Learned estimates of DFT results for known or invented materials (not simulated directly)

Compound	Space group	Functional	Plasma frequency [eV]
Cd$_{12}$Co$_3$Pt$_4$Rh	#166	ML-r2SCAN	3.4
CsNiAs	P4/nmm	ML-r2SCAN+rVV10	3.3